Estimates, from a fitted model

# ML-estimated Debye temperature θ_D [K]; ML-estimated thermal conductivity [W/(cm K)]; ML-estimated average volume per atom [Å³]; ML-estimated bulk modulus K [GPa]; ML-estimated melting point T_m [K]
YbS$_2$As$_2$ 240 0.021 22 50 1342
TaSiNi$_2$ 287 0.10 12.6 217 1763
MgBe$_2$SiPd$_3$ 370 0.26 13.3 146 1444
La$_3$Bi$_5$Te 165 0.08 31 60 1481
CrC$_6$S$_6$ 220 0.037 22 13.6 633
PdRu 406 0.8 14.1 239 1874
Cd$_3$Co 230 0.19 18.3 83 918
NiGePt$_4$ 247 0.13 14.4 236 1385
Ce$_2$Si$_5$P$_3$ 403 0.058 21 90 1622
Ti0.6Ta0.4 198 0.12 17.7 128 1877
V$_4$ReB$_3$ 702 0.38 10.3 282 2695
SrCu$_3$Ru$_4$S$_{12}$ 338 0.024 16.7 114 1274
TiZr$_4$CAs$_4$ 400 0.067 17.8 133 2308
Nb$_{0.2}$Mo$_{0.8}$B$_2$ 752 0.47 8.7 279 2603
Lu2AlIr2 230 0.16 19.0 148 1952
Yb$_{0.25}$Ho$_{0.75}$ 142 0.034 36 25.7 1342
KAgIn$_2$GeS$_6$ 208 0.0071 25 28.1 1075
Eu$_7$Nb$_3$ 152 0.029 33 26.6 1062
Cr$_3$RhC 488 0.12 11.3 212 1662
Pb$_{0.4}$Ge$_{0.6}$Se$_{0.8}$Te$_{0.2}$ 172 0.0055 27 37.6 879
Bi$_2$LaTb 185 0.020 33 56 2007
Ni$_2$Se$_3$ 281 0.09 17.1 83 1032
KSrF3 336 0.032 18.8 43.7 1372
Pd$_8$Si (#139) 273 0.36 14.5 187 1556